Machine-learning estimates, not calculations

{"compound": "Sn(100) on NiGe(210) (MnP structure)", "method": "ML-r2SCAN+rVV10", "remark": "this method has passed no lab check, and failed one on pairs that react", "work of separation (WoS) [J m⁻²]": 1.75}